Machine-learning estimates, not calculations

| Compound | Theory | Remark | Work of separation [J/m²] |
|---|---|---|---|
| Y5Ge3(10-10) (P63/mcm) with an YSi(010) (Cmcm) overlayer | estimated r²SCAN+rVV10 | - | 1.85 |
| RbErO2(0001) (R-3m) with a CoPt(001) (P4/mmm) overlayer | estimated r²SCAN+rVV10 | this method failed a lab check: work of separation | 0.52 |